ML-HSE06 hybrid DFT predicts that Ba2YVO6 (space group Cmc2_1) has a high-frequency dielectric constant ε∞ of 3.4. ML-r2SCAN meta-GGA predicts that YInTeO6 (space group P-31c) has a high-frequency dielectric constant ε∞ of 3.7. ML-r²SCAN+U and HSE06 predicts that magnesium metastannate (space group R-3) has a high-frequency dielectric constant ε∞ of 3.5. ML-HSE06 hybrid DFT predicts that potassium hexafluoroaurate(V) (space group R-3m) has a high-frequency dielectric constant ε∞ of 2.4. ML-HSE06 hybrid DFT gives MgMn3O7·3H2O (space group R-3) a high-frequency dielectric constant ε∞ of 4.3. ML-HSEsol predicts that Zn2TeS (space group I-42d) has a high-frequency dielectric constant ε∞ of 6.4. ML-HSE06, on the structure from r²SCAN+U gives Ge2MgSnO6 (space group C2/m) a high-frequency dielectric constant ε∞ of 3.6. ML-HSE06 hybrid DFT predicts that CuScTi10O22 (space group R3m) has a high-frequency dielectric constant ε∞ of 5.3.